Machine-learning estimates, not calculations

A nearest-neighbor Li_{Si}–Kᵢ pair in β-silicon nitride was studied in ML-predicted HSE06 hybrid DFT, where its binding energy (positive if they attract) (Li_Si(0) + K_i(+1) → Li_Si–K_i(+1)) equals 1.11 eV.

Within surrogate HSE06 hybrid DFT, a nearest-neighbor Vac_{Si}–Crᵢ pair in zincblende SiGe (ordered alloy) is found to have a binding energy (positive if they attract) (v_Si(-1) + Cr_i(+1) → v_Si–Cr_i(0)) of 2.04 eV.